Estimates for ideal, clean interfaces

Q: What does ML-r²SCAN+rVV10 give for W(110) (Im-3m) covered by TaN(10-10) (P-62m)?
A: The work of separation is 4.76 J/m².

Q: What does ML-r²SCAN+rVV10 give for Fd-3m YNi2(111) on R-3m LiPb(10-11)?
A: The work of separation is 2.08 J/m².

Q: What does ML-r²SCAN+rVV10 give for Pt2Ge3(100) (Pnma) covered by Mo(110) (Im-3m)?
A: The work of separation is 3.57 J/m².

Q: What does ML-r²SCAN+rVV10 give for Pbcn V2C(110) on P-3m1 ThCu2P2(10-11) (remark: this method failed a lab check: work of separation)?
A: The work of separation is 3.18 J/m².